Estimates for ideal, clean interfaces

{"compound": "CoPt(101)/TaNi2(112)", "method": "ML-r²SCAN+rVV10", "work of interfacial separation [J/m²]": 4.3}